Values estimated by a neural network for real and hypothetical materials (not simulated directly):

Formula & Symmetry & System & Functional & Remark & Result \\
\hline
Fm-3m Fe$_3$Si(110)/P6$_3$/mmc GaS(0001) interface & - & - & ML-r2SCAN+rVV10 & this method failed a lab check & interfacial work of separation 0.68 J/m^2 \\
TiOs in contact with SiGe(110) & - & - & ML-r2SCAN with HSE06 band edges & this method failed a lab check & φ$_{Bn}$ 0.54 eV \\
Cu(111) on TiB(101) (FeB structure) & - & - & ML-r2SCAN+rVV10 & this method failed a lab check & interfacial work of separation 3.45 J/m^2 \\
RaIn$_2$Se$_4$ & C2/c, #15 & - & ML-r2SCAN+rVV10 & - & CBM effective mass 0.246 m0 \\
Cr3Ge on H-terminated diamond(111) & - & - & ML-r²SCAN & - & energy per unit interface area 1.22 J/m^2 \\
Ca$_3$Ga$_2$N$_4$ & C2/c, #15 & Y$_{Ga}$ defect, under the most favorable growth conditions for the defect & ML-r2SCAN with HSE06 band edges & further charges may be stable & formation energy with the Fermi level at midgap 1.43 eV \\
amorphous TbHoO3 on GaN & - & - & ML-r2SCAN with hybrid band edges & a learned potential made the glass; this method failed a lab check; 4f levels left out & conduction band discontinuity (TbHoO$_3$ relative to GaN) 1.26 eV \\
1L ZrNCl supported on Fe(110) & - & - & ML-r2SCAN+rVV10 & - & work of separation without relaxation 0.44 J/m^2 \\
Y$_8$Co$_8$NiPt$_7$ & P2$_1$/c, #14 & - & ML-r²SCAN & without LO-TO splitting & maximum zone-center phonon frequency (no LO-TO splitting) 271 cm^-1 \\
Sr$_3$BiV$_3$O$_{12}$ & C2/m, #12 & - & ML-r2SCAN, quasi-harmonic to first order & - & direction-averaged linear expansion coefficient α$_L$(300 K) computed with the r2SCAN functional 8.9 ppm/K \\
GaN–amorphous Zr$_{0.6}$Al$_{0.4}$O$_{1.1}$N$_{0.47}$ interface & - & - & ML-r2SCAN with hybrid band edges & a learned potential made the glass; this method failed a lab check & conduction band discontinuity (Zr$_{0.6}$Al$_{0.4}$O$_{1.1}$N$_{0.47}$ relative to GaN) 1.02 eV \\
melt-quenched amorphous Co-Ta-Ni (24 at.% Ta and 19 at.% Ni, balance Co) & - & - & ML-r²SCAN & a learned potential made the glass & formation energy 0.01 eV atom⁻¹ \\
P-42$_1$m BaSe$_3$(100)/P-31m PbSb$_2$O$_6$(11-20), coincidence cell 3 & - & - & ML-r2SCAN+rVV10 with HSE06 band edges & - & valence band offset of BaSe$_3$ with respect to PbSb$_2$O$_6$ 1.39 eV \\
β-(Al$_x$Ga$_{1-x}$)$_2$O$_3$ (x = 0.125)–β-Al$_{0.75}$In$_{0.5}$Ga$_{0.75}$O$_3$ heterointerface, strained to β-Ga$_2$O$_3$ (010) & - & - & an ML model of a dielectric-dependent hybrid+SOC & this method failed a lab check & conduction band offset of β-Al$_{0.75}$In$_{0.5}$Ga$_{0.75}$O$_3$ with respect to β-Al$_{0.25}$Ga$_{1.75}$O$_3$ -0.29 eV \\
PbZr$_x$Sn$_{1-x}$O$_3$ (x = 0.75)–SrHfO$_3$ heterointerface, strained to LaScO$_3$ (001) & - & - & an ML model of a dielectric-dependent hybrid+SOC & this method failed a lab check & conduction band offset of SrHfO$_3$ with respect to PbZr$_{0.75}$Sn$_{0.25}$O$_3$ 1.95 eV \\
Ti$_2$NbNiRh$_5$Se$_{12}$ & P6$_3$/mmc, #194 & - & ML-r²SCAN & - & formation energy from the elements -0.74 eV atom⁻¹ \\
BiGaS$_3$ & Pnma, #62 & - & ML-r2SCAN+rVV10 & - & CBM effective mass 0.50 m0 \\
R-3m CuRhO2(01-12) on Pnma YF3(010) & - & - & ML-r2SCAN+rVV10 & this method failed a lab check & interfacial work of separation 0.83 J/m^2 \\
glassy Al$_{23.7}$Si$_{12.8}$Y$_{2.3}$O$_{53.8}$N$_{7.3}$ & - & - & ML-r²SCAN & a learned potential made the glass & formation energy -2.84 eV atom⁻¹ \\
C$_3$H$_4$KN$_9$O$_3$ & P-1, #2 & - & ML-r2SCAN, quasi-harmonic to first order & - & direction-averaged linear expansion coefficient α$_L$(300 K) computed with the r2SCAN functional 25.7 ppm/K \\
SrIn$_2$Se$_4$ & Fd-3m, #227 & - & ML-r²SCAN & - & effective mass of holes 1.72 m0 \\
amorphous As25Ge10Se65 & - & - & an ML model of a learned potential & - & density ρ 4.11 g/cm³ \\
cubic antiperovskite Sr$_3$AsN(100) & - & from the bulk band edges & ML-HSE06 & - & ionization energy 2.41 eV \\
glassy yttrium silicon magnesium titanium oxide (Y$_{0.61}$Si$_{0.18}$Mg$_{0.14}$Ti$_{0.07}$O$_{1.555}$) & - & - & ML-r²SCAN & a learned potential made the glass & estimated E$_g$ (with band tails) 3.69 eV \\